Properties predicted by machine learning for known or invented materials (not first-principles results).

Calculations on a neutral O vacancy in H17C8ClO6F8 in C2 (O-rich) with ML-DFT (r2SCAN) yield a defect formation enthalpy ΔHf of 2.5 eV.

With ML-hybrid DFT (HSE06), we obtain for Cs2Mg2ZnSnSb4 in C222 a predicted band gap Eg of 0.6 eV.

With ML-r²SCAN+rVV10, we obtain for In–Te–S glass (40 at.% In, 17 at.% Te and 43 at.% S) (remark: a learned potential made the glass) a density of 5.0 g/cm3.

With ML-DFT (r2SCAN), we obtain for InAs(110) covered by WSi2 a γ_int of 1.9 J m-2.

With ML-r²SCAN, averaged at 300 K, over all directions, we obtain for Sr2TiGeO6 in I4/m a direction-averaged hole mass of 1.8 m0.

Calculations on GaN(10-10) covered by V3Pt with ML-DFT (r2SCAN) yield a γ_int of 1.7 J m-2.

With ML-DFT (r2SCAN), we obtain for Hf2TeO6 in P21 a ΔEf of -2.9 eV/atom.

With ML-r²SCAN+rVV10, we obtain for amorphous Si51Al49 oxynitride with 25% N (remark: a learned potential made the glass) a density of 2.8 g/cm3.